{"compound": "amorphous cobalt-barium-gallium-boron (29 at.% Co, 21 at.% Ba, 20 at.% Ga and 30 at.% B)", "method": "ML-r²SCAN", "remark": "a learned potential made the glass; the modulus is about 15% above a fully relaxed glass's", "tensile modulus [GPa]": 53}
{"compound": "amorphous P60Zr40", "method": "ML-r²SCAN", "remark": "a learned potential made the glass; the modulus is about 15% above a fully relaxed glass's", "tensile modulus [GPa]": 118}
{"compound": "amorphous Ti52Ni35Si13 oxide", "method": "ML-r²SCAN+rVV10", "remark": "a learned potential made the glass", "tensile modulus [GPa]": 110}
{"compound": "non-crystalline germanium-antimony-tellurium (39 at.% Ge, 12 at.% Sb and 49 at.% Te)", "method": "ML-r²SCAN+rVV10", "remark": "a learned potential made the glass", "tensile modulus [GPa]": 28}
{"compound": "non-crystalline zirconium-silicon-boron (19 at.% Zr, 31 at.% Si and 50 at.% B, ρ = 2.446 g/cm³)", "method": "ML-r²SCAN+rVV10", "remark": "a learned potential made the glass", "tensile modulus [GPa]": 182}
{"compound": "non-crystalline In₁₈Sn₁₄.₃Ga₃.₄Mg₁.₉O₆₂.₅", "method": "ML-r²SCAN+rVV10", "remark": "a learned potential made the glass", "tensile modulus [GPa]": 118}
{"compound": "non-crystalline germanium-tellurium-sulfur (7 at.% Ge, 74 at.% Te and 19 at.% S)", "method": "ML-r²SCAN+rVV10", "remark": "a learned potential made the glass", "tensile modulus [GPa]": 19}
{"compound": "amorphous nickel-tantalum-lead (74 at.% Ni, 22 at.% Ta and 4 at.% Pb)", "method": "ML-r²SCAN", "remark": "a learned potential made the glass; the modulus is about 15% above a fully relaxed glass's", "tensile modulus [GPa]": 130}
{"compound": "amorphous Ga27Te73", "method": "ML-r²SCAN+rVV10", "remark": "a learned potential made the glass", "tensile modulus [GPa]": 24}
{"compound": "non-crystalline Al₃₄.₆Si₅.₅B₂.₆O₃₈.₄N₁₈.₉", "method": "ML-r²SCAN+rVV10", "remark": "a learned potential made the glass", "tensile modulus [GPa]": 176}
{"compound": "non-crystalline Ca₃₃.₈Li₂₁.₆O₄₄.₆", "method": "ML-r²SCAN+rVV10", "remark": "a learned potential made the glass", "tensile modulus [GPa]": 68}
{"compound": "non-crystalline Zr₂₂.₆Ba₁₄.₂La₁.₅O₆₁.₇", "method": "ML-r²SCAN+rVV10", "remark": "a learned potential made the glass", "tensile modulus [GPa]": 77}
{"compound": "non-crystalline Hf₁₃.₅Zr₁₁.₂Ta₇.₄O₆₇.₉", "method": "ML-r²SCAN+rVV10", "remark": "a learned potential made the glass", "tensile modulus [GPa]": 132}
{"compound": "amorphous cobalt-iron-boron (66 at.% Co, 17 at.% Fe and 17 at.% B)", "method": "ML-r²SCAN", "remark": "a learned potential made the glass; the modulus is about 15% above a fully relaxed glass's", "tensile modulus [GPa]": 174}
{"compound": "non-crystalline In₁₉.₈Zr₉.₅Hf₇.₃O₆₃.₄", "method": "ML-r²SCAN+rVV10", "remark": "a learned potential made the glass", "tensile modulus [GPa]": 120}
{"compound": "non-crystalline Ti₁₇.₉Hf₁₂.₉Al₃O₆₆.₂", "method": "ML-r²SCAN+rVV10", "remark": "a learned potential made the glass", "tensile modulus [GPa]": 135}
{"compound": "non-crystalline Zr₂₄.₆La₇.₆Si₂.₄O₆₅.₄", "method": "ML-r²SCAN+rVV10", "remark": "a learned potential made the glass", "tensile modulus [GPa]": 118}
{"compound": "non-crystalline Lu₃₅.₄Si₆.₇O₄₀.₅N₁₇.₄", "method": "ML-r²SCAN+rVV10", "remark": "a learned potential made the glass", "tensile modulus [GPa]": 121}
{"compound": "amorphous Zr56Hf24Ta20 oxide", "method": "ML-r²SCAN+rVV10", "remark": "a learned potential made the glass", "tensile modulus [GPa]": 133}
{"compound": "amorphous N59Ga41 oxide", "method": "ML-r²SCAN+rVV10", "remark": "a learned potential made the glass", "tensile modulus [GPa]": 49}
{"compound": "non-crystalline gallium-germanium-silicon (50 at.% Ga, 36 at.% Ge and 14 at.% Si)", "method": "ML-r²SCAN+rVV10", "remark": "a learned potential made the glass", "tensile modulus [GPa]": 86}
{"compound": "non-crystalline gallium-antimony-tellurium-selenium (40 at.% Ga, 24 at.% Sb, 29 at.% Te and 7 at.% Se)", "method": "ML-r²SCAN+rVV10", "remark": "a learned potential made the glass", "tensile modulus [GPa]": 40}
{"compound": "non-crystalline zirconium-nitrogen (65 at.% Zr and 35 at.% N, ρ = 2.723 g/cm³)", "method": "ML-r²SCAN+rVV10", "remark": "a learned potential made the glass", "tensile modulus [GPa]": 178}
{"compound": "non-crystalline aluminum-silicon-tellurium-selenium (10 at.% Al, 11 at.% Si, 28 at.% Te and 51 at.% Se)", "method": "ML-r²SCAN+rVV10", "remark": "a learned potential made the glass", "tensile modulus [GPa]": 18}
{"compound": "non-crystalline Si₃₀.₆Hf₉.₇O₁₇.₉N₄₁.₈", "method": "ML-r²SCAN+rVV10", "remark": "a learned potential made the glass", "tensile modulus [GPa]": 180}
{"compound": "non-crystalline Nb₂₂Ga₅.₂Si₃.₄O₆₉.₅", "method": "ML-r²SCAN+rVV10", "remark": "a learned potential made the glass", "tensile modulus [GPa]": 65}
{"compound": "non-crystalline HfLuLaSiOx (Hf:Lu:La:Si = 48:38:7:7)", "method": "ML-r²SCAN+rVV10", "remark": "a learned potential made the glass", "tensile modulus [GPa]": 125}
{"compound": "amorphous Ni61Si32Ti7 oxide", "method": "ML-r²SCAN+rVV10", "remark": "a learned potential made the glass", "tensile modulus [GPa]": 89}
{"compound": "non-crystalline Si₂₈.₄In₆.₆B₁.₈O₅₀.₅N₁₂.₆", "method": "ML-r²SCAN+rVV10", "remark": "a learned potential made the glass", "tensile modulus [GPa]": 91}
{"compound": "amorphous chromium-phosphorus (78 at.% Cr and 22 at.% P)", "method": "ML-r²SCAN", "remark": "a learned potential made the glass; the modulus is about 15% above a fully relaxed glass's", "tensile modulus [GPa]": 144}
{"compound": "amorphous Ca77Zr12Y11", "method": "ML-r²SCAN", "remark": "a learned potential made the glass; the modulus is about 15% above a fully relaxed glass's", "tensile modulus [GPa]": 20}
{"compound": "non-crystalline Hf₁₇.₃Zr₁₀.₃Ti₅.₇O₆₆.₇", "method": "ML-r²SCAN+rVV10", "remark": "a learned potential made the glass", "tensile modulus [GPa]": 142}